Within ML-r2SCAN+rVV10, Ba2HfP3 (Cmcm) is found to have a lowest plasma frequency ω_p of 0.55 eV.
Within ML-r²SCAN, Y3Mg3IrCuGa (No. 174) is found to have an imaginary dielectric function ε_2 (interband only) at 5 eV of 6.00.
Within ML-r2SCAN+U shifted to the HSE06 gap, MgGeTi3O8 (Cm) is found to have a photon energy at which the direct absorption coefficient reaches 10 μm⁻¹ of 3.65 eV.
Within ML-r²SCAN, CaTl2TiO6 (No. 146) (for T = 300 K) is found to have a volumetric heat capacity at constant volume of 2.56 MJ/(m³ K).